# Properties predicted by machine learning for possibly hypothetical materials

When CaOs4Ge12 (#204) is calculated with ML-r²SCAN, the K is 134 GPa.
When ErHfTe2 (R-3m) is calculated with ML-r2SCAN+rVV10, the wavelength at the reflectance minimum is 434 nm.